ML-r2SCAN and r2SCAN+rVV10 gives Al1 Na1 Se2 (P-1) a static dielectric constant ε0 of 9.0.
ML-r2SCAN+U predicts that a (01-12)-oriented surface of F6 Tc1 Zn1 (R-3) (from the bulk band edges) has an ionisation energy of 8.77 eV.
an ML model of the study of adsorption in HSE06 (starting from r2SCAN's structures) predicts that a (001)-oriented surface of Al1 Fe7 N2 (P4/mmm) has an E_ads of OH (HSE06) of -0.45 eV.
ML-DFT-LDA gives Hf2CTe (P63/mmc) a K0 of 168 GPa.
ML-r2SCAN+rVV10 predicts that tetragonal cadmium tin phosphide (101)/cubic lutetium oxide (110) (remark: this method failed a lab check) has a work of separation W_sep of 0.79 J/m^2.
ML-r²SCAN predicts that a neutral vacant Mg site (VMg) in Li1 Mg1 O2 (R-3m) (Mg-rich regime) has a formation enthalpy of 8.34 eV.
an ML model of a dielectric-dependent hybrid with spin–orbit coupling gives the PbHf0.25Ti0.75O3/lanthanum indate heterojunction, (001) orientation, at the in-plane lattice constant of BaTiO3 (remark: this method failed a lab check) a valence band step from LaInO3 to PbHf0.25Ti0.75O3 of 0.87 eV.
ML-r2SCAN+rVV10 gives a neutral Nb vacancy in Na2Nb3Cl9 (C2/m) (Nb-rich) a formation enthalpy of 3.32 eV.
ML-r2SCAN+rVV10 with HSE06 band edges predicts that the titanium dioxide (110) (rutile type)–ruthenium(0001) interface has an electron Schottky barrier of 0.52 eV.
ML-r2SCAN+rVV10 gives Ba2(Dy2O4)2·7H2O (C2/c) a mh of 6.6 m_0.
ML-r²SCAN gives amorphous Fe61P28Ta11 (remark: a learned potential made the glass; the modulus is about 15% above a fully relaxed glass's) a tensile modulus of 156 GPa.
ML-r²SCAN gives a (102)-oriented surface of B4 Mo2 Ta1 Ti3 (Amm2) a surface formation energy of 3.24 J/m^2.